Rough figures, taken from calculations and perturbed at random

Formula; System; Functional; (0/+) donor level below the conduction band [eV]
w-aluminum nitride; yttrium-zirconium pair (Y(Al)–Zr(Al)); approximate HSE06 hybrid DFT; 1.54